# Values estimated by a neural network for materials that may not exist

ML-r2SCAN+U run on orthorhombic vanadium(IV) oxide sulfate (Pnma, #62), at 300 K finished: isotopically pure lattice thermal conductivity = 3.6 W/(m K)